Machine-learning estimates, not calculations

At the surrogate HSE06 level, Mn at an interstitial site with Cu at a site normally held by Hf as its nearest neighbour in polar orthorhombic HfO2 (remark: shallow levels aren't counted) shows a thermodynamic +1/0 level above the valence band of 2.47 eV.

According to ML-predicted HSE06, Ti on B's site next to Ti on B's site in bulk hexagonal BN (remark: shallow levels aren't counted) has a ε(0/-1) − E_V of 4.34 eV.

According to surrogate HSE06, a vanadium interstitial adjacent to a N interstitial in alpha-GaN (remark: shallow levels aren't counted) has a (3+/2+) level relative to the valence band maximum of 0.37 eV.

At the ML-estimated HSE06 level, Mg on Zr's site next to Na on Zr's site in HfZrO4 (Pc) (an ordered alloy) (remark: shallow levels aren't counted) shows a 0/-1 charge-state transition energy above the VBM of 0.94 eV.

At the estimated HSE06 level, C on Al's site next to interstitial Ni in α-Al2O3 (remark: shallow levels aren't counted) shows a +4/+3 level, VBM-referenced of 0.38 eV.

At the surrogate HSE06 level, As at a site normally held by C next to the O-on-Si substitution in 3C-SiC (remark: shallow levels aren't counted) shows an energy of the +2/+1 transition above the valence band top of 0.17 eV.

At the ML-predicted HSE06 level, a complex of Ti on the Al site and a Cr interstitial in wurtzite AlN (P63mc) (remark: shallow levels aren't counted) shows a ε(+2/+1) referenced to the valence band edge of 2.46 eV.